Estimates for ideal, clean interfaces

Compound  Functional  W_sep [J m⁻²]
LaPb₃(110) [Pm-3m] on rhodium(100) [Fm-3m]  ML-estimated r²SCAN+rVV10  3
Pd₂₀Te₇(11-20) [R-3] on lithium(110) [Im-3m]  ML-estimated r²SCAN+rVV10  2.3
thorium oxysulfide (001) [P4/nmm] on CZTSe(100) [I-4]  ML-estimated r²SCAN+rVV10  0.6
Si₃Ge(112) [P-4m2] [diamond structure (110)] on yttrium scandate (100) [Pnma]  ML-estimated r²SCAN+rVV10  1.9
yttrium scandate (001) [Pnma] on AlInAs₂(100) [P-4m2] [zincblende (110)]  ML-estimated r²SCAN+rVV10  2
indium(101) [I4/mmm] on molybdenum diboride (10-11) [R-3m]  ML-estimated r²SCAN+rVV10  2.6
Pm-3m HoHg(100) on Pm-3m YZn(100)  ML-estimated r²SCAN+rVV10  3
Pmmn Cu3Sn(100) on P63/mmc Ta2GaC(0001)  ML-estimated r²SCAN+rVV10  3.7